Estimated by a model fitted to DFT

{"compound": "Fm-3m Ag(100) on Pnma YAlO3(100)", "method": "ML-estimated r2SCAN+rVV10", "remark": "this method failed a lab check: work of separation", "work of separation [J/m²]": 0.97}
{"compound": "NbGa₃(101) [I4/mmm]/Sr₄P₂O(001) [I4/mmm] stack", "method": "ML-estimated r2SCAN+rVV10", "remark": "this method failed a lab check: work of separation", "work of separation [J/m²]": 1.49}
{"compound": "lanthanum ferrite (100) [Pnma]/silicon nitride (101̄0) [P6₃/m] stack", "method": "ML-estimated r2SCAN+rVV10", "work of separation [J/m²]": 2.83}
{"compound": "Nb₃B₄(001) [Immm]/CdZnTe₂(100) [P4̄m2] [zincblende (110)] stack", "method": "ML-estimated r2SCAN+rVV10", "remark": "this method failed a lab check: work of separation", "work of separation [J/m²]": 1.95}
{"compound": "nickel subsulfide (101̄1) [R32]/BST50(110) [I4mm] [perovskite (100)] stack", "method": "ML-estimated r2SCAN+rVV10", "remark": "this method failed a lab check: work of separation", "work of separation [J/m²]": 1.19}
{"compound": "calcium(110) [Fm3̄m]/tin tungstate (010) [Pnna] stack", "method": "ML-estimated r2SCAN+rVV10", "remark": "this method failed a lab check: work of separation", "work of separation [J/m²]": 2.58}
{"compound": "Pnma FeB(210) on Pm-3m CsPbBr3(110)", "method": "ML-estimated r2SCAN+rVV10", "remark": "this method failed a lab check: work of separation", "work of separation [J/m²]": 0.52}
{"compound": "I4/mcm Ta2Si(101) on Fd-3m Si(100)", "method": "ML-estimated r2SCAN+rVV10", "remark": "this method failed a lab check: work of separation", "work of separation [J/m²]": 3.44}
{"compound": "scandium trialuminide (100) [Pm3̄m]/zirconium monosilicide (010) [Cmcm] stack", "method": "ML-estimated r2SCAN+rVV10", "work of separation [J/m²]": 2.65}
{"compound": "NbPd₃(001) [I4/mmm]/boron nitride (0001) [P6₃/mmc] stack", "method": "ML-estimated r2SCAN+rVV10", "remark": "this method failed a lab check: work of separation", "work of separation [J/m²]": 0.69}
{"compound": "P4/mbm V3B2(100) on Pm-3m HoTl(100)", "method": "ML-estimated r2SCAN+rVV10", "work of separation [J/m²]": 3.75}
{"compound": "Ti₃AlN(110) [Pm3̄m]/titanium nitride (100) [Fm3̄m] stack", "method": "ML-estimated r2SCAN+rVV10", "work of separation [J/m²]": 3.63}
{"compound": "silicon(100) [Fd3̄m]/AlGaAs₂(112) [P4̄m2] [zincblende (110)] stack", "method": "ML-estimated r2SCAN+rVV10", "work of separation [J/m²]": 1.57}
{"compound": "Fm-3m Au(100) on R-3c GaF3(10-14)", "method": "ML-estimated r2SCAN+rVV10", "remark": "this method failed a lab check: work of separation", "work of separation [J/m²]": 0.52}
{"compound": "ditungsten carbide (010) [Pbcn]/LuRh₂(111) [Fd3̄m] stack", "method": "ML-estimated r2SCAN+rVV10", "work of separation [J/m²]": 4.79}
{"compound": "P4/mmm TiAl(110) on P42/mnm ZnSb2O6(100)", "method": "ML-estimated r2SCAN+rVV10", "remark": "this method failed a lab check: work of separation", "work of separation [J/m²]": 3.79}
{"compound": "lanthanum aluminate (011̄2) [R3̄c]/Sr₃BiN(100) [Pm3̄m] stack", "method": "ML-estimated r2SCAN+rVV10", "work of separation [J/m²]": 2.06}
{"compound": "tin(100) on top of Zr-terminated zirconium tin carbide (0001) (211 MAX type)", "method": "ML-estimated r2SCAN+rVV10", "remark": "this method has passed no lab check, and failed one on pairs that react", "work of separation [J/m²]": 3.22}
{"compound": "Im-3m V(111) on Pm-3m NbIr3(111)", "method": "ML-estimated r2SCAN+rVV10", "work of separation [J/m²]": 5.2}
{"compound": "ThGe(100) [Fm3̄m]/nickel arsenide (101̄0) [P6₃/mmc] stack", "method": "ML-estimated r2SCAN+rVV10", "work of separation [J/m²]": 1.69}
{"compound": "cobalt monosilicide (111) [P2₁3]/platinum ditelluride (0001) [P3̄m1] stack", "method": "ML-estimated r2SCAN+rVV10", "work of separation [J/m²]": 1.73}
{"compound": "hafnium(0001) [P6₃/mmc]/yttrium scandate (100) [Pnma] stack", "method": "ML-estimated r2SCAN+rVV10", "remark": "this method failed a lab check: work of separation", "work of separation [J/m²]": 2.4}
{"compound": "R-3m PtCoO2(01-12) on Cmce CoGe2(110)", "method": "ML-estimated r2SCAN+rVV10", "work of separation [J/m²]": 2.25}
{"compound": "Ag₃Sn(001) [Pmmn]/hafnium dihydride (101) [I4/mmm] stack", "method": "ML-estimated r2SCAN+rVV10", "work of separation [J/m²]": 1.72}
{"compound": "YIr₂(111) [Fd3̄m]/tin selenide (100) [Pnma] stack", "method": "ML-estimated r2SCAN+rVV10", "remark": "this method failed a lab check: work of separation", "work of separation [J/m²]": 2.6}
{"compound": "P63/mmc NiSb(10-10) on Pcca BiGaO3(100)", "method": "ML-estimated r2SCAN+rVV10", "remark": "this method failed a lab check: work of separation", "work of separation [J/m²]": 0.66}
{"compound": "LuRh₂(100) [Fd3̄m]/Nb₃B₄(001) [Immm] stack", "method": "ML-estimated r2SCAN+rVV10", "work of separation [J/m²]": 4.72}
{"compound": "P63mc GaN(10-10) on Immm Rb2PtS2(011)", "method": "ML-estimated r2SCAN+rVV10", "work of separation [J/m²]": 0.53}
{"compound": "titanium disilicide (010) [Fddd]/niobium nitride (101̄2) [P6̄m2] stack", "method": "ML-estimated r2SCAN+rVV10", "work of separation [J/m²]": 3.69}
{"compound": "P63/mmc YSF(0001) on Pnma BaBr2(100)", "method": "ML-estimated r2SCAN+rVV10", "work of separation [J/m²]": 0.6}
{"compound": "Zr₂InN(0001) [P6₃/mmc]/platinum(110) [Fm3̄m] stack", "method": "ML-estimated r2SCAN+rVV10", "work of separation [J/m²]": 6.05}
{"compound": "yttrium monosilicide (001) [Cmcm]/scandium monosulfide (100) [Fm3̄m] stack", "method": "ML-estimated r2SCAN+rVV10", "work of separation [J/m²]": 0.97}